Learned estimates of DFT results for materials that may not exist

[ML-DFT-r2SCAN] TlAl3P4 [R-3], at 300 K: κ_L (isotopically pure) = 13.5 W m-1 K-1
[ML-DFT-r2SCAN] Cu₂MgSiTe₃S [Cm, no. 8], Va_S⁰ defect, S-rich: formation enthalpy = 3.10 eV
[ML-r²SCAN+rVV10] La(111) on Ga2O3(010) (β-gallia structure) (remark: this method failed a lab check): interfacial cleavage energy = 3.09 J/m²
[ML-r²SCAN+rVV10] BaMg₂P₂ [I4/mmm, no. 139]: modulus of rigidity = 31.0 GPa
[ML-DFT-HSE06] BaGeIrO₆ [P-31c, no. 163]: high-frequency dielectric constant ε_∞ = 4.84
[ML-DFT-r2SCAN] Ge2N3H6 [R-3c]: modulus of rigidity = 9.9 GPa
[ML-DFT-r2SCAN] Ta3Ru on amorphous ZrO2 (remark: a learned potential made the glass): unrelaxed work of separation = 3.58 J/m²
[ML-DFT-r2SCAN] ordered Ga₀.₂₅Al₀.₇₅N [I-42m, no. 121], (102) facet: VBM depth below vacuum = 5.80 eV
[ML-r²SCAN+U] Na₂LiVF₆ [R3, no. 146]: valence-band hole effective mass = 30.6 m₀
[ML-DFT-r2SCAN] YCo₂AgPt₁₂ [P6₃/m, no. 176]: estimated band gap E_g = 0.00 eV
[ML-r²SCAN+U] La₂AlCrO₆ [R-3, no. 148]: estimated band gap E_g = 3.27 eV
[ML-DFT-r2SCAN] Pt [Fm-3m], dilute Mg solute: impurity solution energy relative to its pure element = -2.61 eV